Rough figures, taken from calculations and perturbed at random

Compound  Symmetry  Case  Functional  Remark  Result
theta-alumina  C2/m, No. 12  O-site N next to O-site F  approximate DFT-HSE06  -  binding energy (positive if they attract) (F_O(+1) + N_O(-1) → F_O–N_O(0)) 1.19 eV
monoclinic ZrO2  P21/c  Ca on Zr's site next to interstitial F  approximate DFT-HSE06  Ca_Zr–F_i(-1) can rearrange into a lower defect; the host may rearrange around Ca_Zr–F_i(-1); Ca_Zr–F_i can rearrange into a lower defect; the host may rearrange around Ca_Zr(0); the host may rearrange around F_i(0); F_i can rearrange into a lower defect  binding energy (positive if they attract) (between neutral defects) 1.45 eV
cubic boron arsenide  -  H at an interstitial site next to an As-on-B antisite defect  approximate DFT-HSE06  -  binding energy (positive if they attract) (between neutral defects) 1.6 eV
wurtzite aluminum nitride  -  Al-site Si next to Al-site B  approximate DFT-HSE06  -  binding energy (positive if they attract) (B_Al(0) + Si_Al(-1) → B_Al–Si_Al(-1)) 1 eV